These calculated values have been blurred a little, so none is exact

Crystal	Space group	System	Functional	Remark	Result
θ-Al2O3	-	one N atom in place of a host O atom directly beside the H interstitial	approximate HSE06	-	+2/0 thermodynamic level below the CBM 5.78 eV
crystalline InGaZnO4, with Ga and Zn ordered in rows	-	W occupying one In site next to an empty Ga lattice site	approximate HSE06	W_In–v_Ga(0) can rearrange into a lower defect; W_In–v_Ga can rearrange into a lower defect	0/-1 transition level relative to the CBM (downward) -0.08 eV
cubic Sc2O3	Ia-3	N on O's site next to Si on Sc's site	approximate HSE06	-	transition level below conduction band (+1/0) 3.48 eV